Estimated by a model fitted to DFT

| formula | functional | remark | result |
|---|---|---|---|
| WB2(0001)/CaMg2As2(0001) stack | ML-r²SCAN+rVV10 | this method failed a lab check: work of separation | interface separation energy 1.86 J/m^2 |
| Nb6C5(11-1)/ZnO(10-10) stack | ML-r²SCAN+rVV10 | this method failed a lab check: work of separation | interface separation energy 2.9 J/m^2 |
| GeAsSe(001)/Ar(100) stack | ML-r²SCAN+rVV10 | - | interface separation energy 0.16 J/m^2 |
| AuZn(110)/hexagonal BN(0001) stack | ML-r²SCAN+rVV10 | this method failed a lab check: work of separation | interface separation energy 0.45 J/m^2 |
| LaCu2(10-11)/ZrRh3(110) stack | ML-r²SCAN+rVV10 | - | interface separation energy 3.87 J/m^2 |
| film of Au(111) on PbO(001) | ML-r²SCAN+rVV10 | this method failed a lab check: a work of adhesion's change between two substrates | work of interfacial separation per unit area 0.74 J/m^2 |
| BaS(100)/PrOCl(001) stack | ML-r²SCAN+rVV10 | - | interface separation energy 0.26 J/m^2 |
| Pnma TiSi(001) on Pnnm RuSb2(110) | ML-r²SCAN+rVV10 | this method failed a lab check: work of separation | interface separation energy 1.5 J/m^2 |
| NbAs(103)/Nb2O5(001) stack | ML-r²SCAN+rVV10 | this method failed a lab check: work of separation | interface separation energy 0.6 J/m^2 |
| ScGe(111)/Mo2B(101) stack | ML-r²SCAN+rVV10 | - | interface separation energy 3.45 J/m^2 |
| Fm-3m TaN(100) on Fm-3m NaCl(110) | ML-r²SCAN+rVV10 | this method failed a lab check: work of separation | interface separation energy 0.47 J/m^2 |
| Pm-3m HoTl(110) on P63/mmc Tm(10-10) | ML-r²SCAN+rVV10 | - | interface separation energy 2.18 J/m^2 |